Crystal; Symmetry; System; Theory; Remark; Result
SrSnO₃/CaSnO₃ interface, (001) orientation, at the in-plane lattice constant of Ba₀.₅Pb₀.₅SnO₃; -; -; an ML model of a dielectric-dependent hybrid+SOC; this method failed a lab check; conduction band step from SrSnO₃ to CaSnO₃ 0.2 eV
C₆H₅O₄Br₃; #2; (100) surface; ML-r2SCAN+rVV10; -; IP 6.3 eV
Sn₂V₂HfKF₁₄; #2; -; ML-r²SCAN; -; hole effective mass mh* 26 m₀
Rh₉Y₂Sr; #166; (112̄6) surface; ML-r²SCAN; -; work function 3.7 eV
monolayer SnO on TaSe2; -; -; ML-r2SCAN+rVV10; -; work of separation without relaxation 0.2 J/m2
aluminum magnesium lanthanum silicon oxide glass (Al₀.₅₁Mg₀.₂₆La₀.₁₅Si₀.₀₈O₁.₄₁); -; -; ML-HSE06; a learned potential made the glass; estimated gap with tail states 5.2 eV
Na19Au3Cl4O9; P21; (010) surface; ML-r²SCAN; -; IP 3.1 eV
Ga₈Sn₄B₃Rh; #160; -; ML-r²SCAN; -; ωp 4.4 eV
Cu₃LiK₃As₂O₁₀; #1; -; ML-HSE06; -; estimated electronic band gap 3.7 eV
amorphous Si82Al11Mg7 oxide; -; -; ML-HSE06; a learned potential made the glass; estimated gap with tail states 6.0 eV
cubic Na₂Se(110) deposited on orthorhombic La₂TiO₅(001); -; -; ML-r2SCAN+rVV10; this method failed a lab check; work of separation W_sep 0.9 J/m2
Pn-3m SiC2N4(110) on I-42d CuAlS2(110); -; -; ML-r2SCAN+rVV10; this method failed a lab check; work of separation W_sep 0.5 J/m2